Estimated by a model fitted to DFT

ML-estimated HSE06 gives Se on O's site next to interstitial Hf in ferroelectric orthorhombic HfO2 a binding energy of the +2 complex of 0.59 eV.
ML-HSE06 predicts that a hydrogen atom at an interstitial site beside yttrium replacing an aluminum atom in α-Al2O3 (R-3c) has a binding energy (positive if they attract) (Y_Al(0) + H_i(+1) → Y_Al–H_i(+1)) of 0.31 eV.
ML-estimated HSE06 predicts that an extra, interstitial K atom beside interstitial H in 3C-SiC has an energy lowering upon pairing, H_i(-1) + K_i(+1) → H_i–K_i(0) of 0.88 eV.